{"compound": "Y-Pt-Ga compound YPtGa4", "space_group": "#63", "method": "ML-DFT (r2SCAN)", "root-mean-square Fermi velocity [×10⁵ m/s]": 7.54}
{"compound": "Re2IrAl2", "space_group": "I4/mmm", "method": "ML-DFT (r2SCAN)", "root-mean-square Fermi velocity [×10⁵ m/s]": 5.36}
{"compound": "La2CuP (lanthanum copper phosphide)", "space_group": "#38", "method": "ML-DFT (r2SCAN)", "root-mean-square Fermi velocity [×10⁵ m/s]": 3.16}
{"compound": "La2RuPd3Si4 (lanthanum ruthenium palladium silicide)", "space_group": "#166", "method": "ML-DFT (r2SCAN)", "root-mean-square Fermi velocity [×10⁵ m/s]": 4.83}
{"compound": "Sr3Mg3Mn24SnC", "space_group": "#99", "method": "ML-DFT (r2SCAN)", "root-mean-square Fermi velocity [×10⁵ m/s]": 1.67}
{"compound": "Mn5AuS8 (manganese gold sulfide)", "space_group": "#216", "method": "ML-DFT (r2SCAN)", "root-mean-square Fermi velocity [×10⁵ m/s]": 2.55}
{"compound": "Sr-Zn-In compound Sr4ZnIn2", "space_group": "#166", "method": "ML-DFT (r2SCAN)", "root-mean-square Fermi velocity [×10⁵ m/s]": 2.65}
{"compound": "Sr6Zn3AgAu8", "space_group": "Amm2", "method": "ML-DFT (r2SCAN)", "root-mean-square Fermi velocity [×10⁵ m/s]": 5.80}
{"compound": "Sr3Ga4Sn2", "space_group": "C2/m", "method": "ML-DFT (r2SCAN)", "root-mean-square Fermi velocity [×10⁵ m/s]": 5.31}
{"compound": "Ni3Pd8Ga3", "space_group": "C2/m", "method": "ML-DFT (r2SCAN)", "root-mean-square Fermi velocity [×10⁵ m/s]": 3.65}
{"compound": "LaAuZn", "space_group": "P-62m", "method": "ML-DFT (r2SCAN)", "root-mean-square Fermi velocity [×10⁵ m/s]": 4.18}
{"compound": "TiFeRhSi (titanium iron rhodium silicide)", "space_group": "#216", "method": "ML-DFT (r2SCAN)", "root-mean-square Fermi velocity [×10⁵ m/s]": 3.34}
{"compound": "ordered Ba0.5Sr0.5RhN", "space_group": "#115", "method": "ML-DFT (r2SCAN)", "root-mean-square Fermi velocity [×10⁵ m/s]": 7.09}
{"compound": "Hf-Ni-Zn-Al compound HfNi2ZnAl4", "space_group": "#71", "method": "ML-DFT (r2SCAN)", "root-mean-square Fermi velocity [×10⁵ m/s]": 5.27}
{"compound": "Ba-Ag-In-Sn compound BaAgIn2Sn", "space_group": "#107", "method": "ML-DFT (r2SCAN)", "root-mean-square Fermi velocity [×10⁵ m/s]": 8.3}
{"compound": "La2Al3SiP4", "space_group": "#115", "method": "ML-DFT (r2SCAN)", "root-mean-square Fermi velocity [×10⁵ m/s]": 7.54}
{"compound": "Th-Cu compound ThCu", "space_group": "#62", "method": "ML-DFT (r2SCAN)", "root-mean-square Fermi velocity [×10⁵ m/s]": 3.05}
{"compound": "Ca2MgGa4Al3", "space_group": "P-4m2", "method": "ML-DFT (r2SCAN)", "root-mean-square Fermi velocity [×10⁵ m/s]": 8.5}
{"compound": "La2TaWN5 (lanthanum tantalum tungsten nitride)", "space_group": "#4", "method": "ML-DFT (r2SCAN)", "root-mean-square Fermi velocity [×10⁵ m/s]": 2.73}
{"compound": "Ba3Ca3MnGa4Ge", "space_group": "#49", "method": "ML-DFT (r2SCAN)", "root-mean-square Fermi velocity [×10⁵ m/s]": 2.60}
{"compound": "ordered Ba0.75Sr0.25B6", "space_group": "#123", "method": "ML-DFT (r2SCAN)", "root-mean-square Fermi velocity [×10⁵ m/s]": 3.35}
{"compound": "Co-Cu compound Co3Cu4", "space_group": "#139", "method": "ML-DFT (r2SCAN)", "root-mean-square Fermi velocity [×10⁵ m/s]": 6.19}
{"compound": "Ba5Ga2Sb5 (barium gallium antimonide)", "space_group": "#12", "method": "ML-DFT (r2SCAN)", "root-mean-square Fermi velocity [×10⁵ m/s]": 3.29}
{"compound": "Mn2ReC", "space_group": "P63/mmc", "method": "ML-DFT (r2SCAN)", "root-mean-square Fermi velocity [×10⁵ m/s]": 2.93}